| Formula | Symmetry | Case | Method | Remark | Result |
|---|---|---|---|---|---|
| CaNiGa3 | Cmcm | - | ML-r2SCAN | - | ε2^inter(5 eV) 7.47 |
| GaCuSn2S5 | P21/m | - | ML-r2SCAN | - | elastic stiffness C66 22.5 GPa |
| Mg2Au5Zn | I4/mmm | - | ML-r2SCAN | - | density of states at the Fermi level 0.270 per eV per atom |
| SrCoS₂ | Pmc2₁ | at 300 K | ML-r2SCAN | - | tunnelling contribution as a percentage of thermal conductivity 6.9 |
| Ca₃Y₂Sb₄ | C222₁ | - | ML-r2SCAN+rVV10 | - | estimated rate of change of the minimum vertical gap with the natural logarithm of volume 2.96 eV |
| Sr3YGa8 | R3m | - | ML-r2SCAN | - | bulk modulus B 55 GPa |
| La5Tb5Nd3Cu5Pt2 | F-43m | - | ML-r2SCAN | - | V/N 26.5 Å3/atom |
| Sc3Cu4Zn2Si2 | P-3m1 | - | ML-r2SCAN | - | ε2^inter(1.25 eV) 25.9 |
| YCuTeS | P2₁/c | - | ML-r2SCAN | - | dimensionless Fröhlich hole–phonon coupling constant 0.69 |
| PtAg7 | Fm-3m | - | ML-r2SCAN | - | elastic stiffness C11 147 GPa |
| SrIrIn₂ | F4̄3m | - | ML-r2SCAN | - | figure of merit ρ0λ 16.6 ×10⁻¹⁶ Ω m² |
| Ba3IrN3 | Cmcm | - | ML-r2SCAN | - | bare conduction-electron plasma energy Ep 1.45 eV |
| Tl₂PaI₄Cl₂ | C2/m | - | ML-r2SCAN+rVV10 shifted to the HSE06 gap | - | Δn(589 nm) 0.076 |
| Ni₃B₁₀Pt₂W₁₀ | Cmmm | - | ML-r2SCAN | - | visible light transmittance of a 10 nm film 17.2 % |
| Cd₃LaSe₄ | Cmmm | - | ML-r2SCAN+rVV10 | - | 550 nm reflectance 24.4 % |
| HoFe₃₉Si₆NiAg₂ | Amm2 | - | ML-r2SCAN | - | lowest plasmon energy 17.1 eV |
| C₁₀H₁₁N₃O₂ | P1̄ | - | ML-r2SCAN+rVV10 shifted to the HSE06 gap | - | real part of the complex refractive index at 589 nm 1.92 |
| W₂Mo₆Mg | P3̄m1 | - | ML-r2SCAN | - | mean sound speed 3.49 km s⁻¹ |
| MnV₃In₃AgWO₁₈ | P2₁ | - | ML-r2SCAN | - | E_form (SOC) -2.04 eV per atom |
| Ba₂CdP₂ | Cmc2₁ | - | ML-DD-r2SCANH with spin-orbit coupling | - | excess of the smallest direct bandgap over the fundamental bandgap at the DD-r2SCANH level 0.003 eV |
| Y₄ScSb | C2/c | - | ML-r2SCAN | - | resistivity–mean free path product along the best axis 29.8 ×10⁻¹⁶ Ω m² |
| Yb(TeO₃)I | Cm | at 300 K | ML-r2SCAN | - | tunnelling contribution as a percentage of thermal conductivity 8.5 |
| NbPdB₄ | P6/mmm | - | ML-r2SCAN | - | 633 nm reflectance 53.6 % |
| Ba4RhFe2In | P-6m2 | - | ML-r2SCAN+rVV10 | - | 633 nm reflectance 45.5 % |
| Sr4Pb4S9O3 | Pnma | - | ML-r2SCAN + spin-orbit coupling | - | CB spin splitting 0.0 meV |
| TaFe₂Re₂Mo₃ | P4̄2m | - | ML-PBEsol | - | V/N 14.2 Å3/atom |
| Zr₃Zn₄Ge₂ | P6̄2m | - | ML-r2SCAN | - | bulk modulus B 124 GPa |
| LiTlPtF₆ | C2/c | Pt on the F site (Pt_{F}), in the growth that favours it most | ML-r2SCAN with HSE06 band edges | further charges may be stable | E_f(q = +1, EF = E_VBM) 1.73 eV |
| Lu₂NiMnO₆ | P2/c | at 300 K | ML-r2SCAN+U | - | median group velocity vg of the heat carriers 2.90 km s⁻¹ |
| LaCuIn | P2₁/m | - | ML-r2SCAN | - | r.m.s. Fermi speed 3.74 ×10⁵ m/s |
| La₅BiSe₄ | I4/mmm | - | ML-r2SCAN+rVV10 | - | ε2^inter(2 eV) 4.18 |
| CaAgZn11 | C2/m | - | ML-r2SCAN | - | density of states at the Fermi level 0.300 per eV per atom |